Compound & Space group & Theory & Phonon free energy F$_{ph}$(100 K) [meV/atom] \\
\hline
cubic GeV$_{4}$Te$_{4}$Se$_{4}$ & F-43m & ML-DFT-r2SCAN & 23.9 \\
GaP2O7 & P21/m & ML-r²SCAN+U & 89.6 \\
orthorhombic K$_{2}$ZnGeW$_{7}$Se$_{14}$S$_{12}$ & Fddd & ML-r²SCAN+rVV10 & 31.5 \\
rhombohedral CsRbCd$_{2}$Sb$_{3}$As$_{3}$O$_{12}$ & R3 & ML-DFT-r2SCAN & 49.2 \\
monoclinic MnTi(AsO$_{4}$)$_{2}$ & P2$_{1}$/m & ML-r²SCAN+U & 73.6 \\
tetragonal Mg$_{4}$SiP$_{4}$ & P4$_{2}$/nmc & ML-r²SCAN+rVV10 & 45.7 \\
tetragonal Y-Zn compound YZn$_{12}$ & I4/mmm & ML-DFT-r2SCAN & 19.9 \\
monoclinic ordered BeGeAs$_{1.5}$P$_{0.5}$ & C2 & ML-DFT-r2SCAN & 50.0 \\
triclinic hafnium oxide Hf$_{7}$O$_{13}$ & P-1 & ML-r²SCAN+U & 62.5 \\
Cs2SnCl6 & Fm-3m & ML-r²SCAN+rVV10 & 18.0 \\
NiThSe3 & Cmcm & ML-DFT-r2SCAN & 19.3 \\
triclinic Al$_{4}$Cu$_{2}$PdSe$_{3}$S$_{3}$ & P-1 & ML-DFT-r2SCAN & 35.5 \\
rhombohedral N$_{12}$H$_{24}$ILiO$_{6}$ & R-3 & ML-r²SCAN+rVV10 & 207.0 \\
triclinic magnesium tantalum oxide Mg$_{3}$Ta$_{2}$O$_{8}$ & P1 & ML-DFT-r2SCAN & 71.0 \\
In4SbTe4As3Se12 & C2/m & ML-r²SCAN+rVV10 & 13.8 \\
triclinic SrLi$_{2}$Ca$_{3}$CuIrO$_{8}$ & P-1 & ML-DFT-r2SCAN & 57.0 \\
Fe2CoCuHg2F12 & Pmc21 & ML-r²SCAN+U & 41.0 \\
trigonal Ba$_{3}$Si$_{2}$As$_{4}$ & P3 & ML-r²SCAN+rVV10 & 22.5 \\
Ag2Al2TeSe3 & C2 & ML-DFT-r2SCAN & 21.9 \\
CsCaFe2HgI11 & C2/c & ML-r²SCAN+rVV10 & 1.2 \\
Ag2SnP2O7 & C2/c & ML-DFT-r2SCAN & 72.8 \\
Ta4GaC3 & P63/mmc & ML-DFT-r2SCAN & 58.4 \\
orthorhombic Pr$_{2}$V$_{3}$HC$_{3}$I & Cmcm & ML-DFT-r2SCAN & 65.7 \\
trigonal sodium platinum carbide Na$_{2}$PtC$_{2}$ & P-3m1 & ML-DFT-r2SCAN & 60.1 \\